the β-(AlxGa1−x)2O3 (x = 0.75)/β-AlInxGa1−xO3 (x = 0.5) heterojunction grown on β-In0.25Ga1.75O3(010) was studied in an ML model of a dielectric-dependent hybrid + SOC (remark: this method failed a lab check), where its VBM of β-Al1.5Ga0.5O3 relative to β-AlIn0.5Ga0.5O3 equals -0.05 eV.